Ca4TiN4 (space group P-1) by ML-r2SCAN+rVV10 -> isotopically pure average lattice thermal conductivity at 300 K (r2SCAN, BTE) 5.5 W m-1 K-1
Ac6UO12 (space group No. 85), at 300 kelvin by ML-r2SCAN -> phonon thermal conductivity of the isotopically pure crystal 3.7 W m-1 K-1
NaAgZn4Sc2O8 (space group P-3m1) by ML-r2SCAN -> isotopically pure average lattice thermal conductivity at 300 K (r2SCAN, BTE) 13.4 W m-1 K-1
MgCa2Te3 (space group Cmc21), temperature: 300 by ML-r2SCAN -> isotopically pure average lattice thermal conductivity at 300 K (r2SCAN, BTE) 2.72 W m-1 K-1